Estimates, from a fitted model

Columns: ML-estimated volume per atom [Å³]; ML-estimated highest phonon frequency [meV]; ML-estimated Debye temperature θ_D [kelvins]
In8C3O25F: 13.6 200 325
MnRb2As2Se5: 30 35 160
CsMo3Cl7: 27 49 148
TbZn0.05Cu0.95B5O10: 9.4 170 683
LiNO2: 11.1 170 359
BiC2ON9H6Se: 11.9 450 233
AgH8PC3Br2: 13.3 390 186
Eu2GaBiSe5: 27 27 189
Sr3Si2B6O16: 10.5 170 602
NbRhGe: 15.2 37 403
Dy11Pd4Sn9: 25 23 249
Cs3Al4In3P8: 26 55 258
ErPtPb: 22 20 205
RhPd4P2: 14.1 47 244
C5H6LaO7: 10.3 380 327
Yb3Sn3Pd4W9: 17.8 35 232
Ti0.5Nb0.5MnGe: 14.7 41 455
TbGe2Pt2: 18.1 31 198
Na2TiGe3O9: 12.4 110 478
Na3F3Pd: 14.4 48 373
Al2In: 19.8 32 248
BAs5H9PbSO2: 14.7 320 198
Tb2Ni12As7: 13.8 36 342
RbB11H13C2NO: 10.3 390 351